Output of a DFT surrogate for possibly hypothetical materials (not simulated directly)

We ran ML-r2SCAN+U on MgCrSiO₅ (P1) and found that its incompressibility is 135 GPa.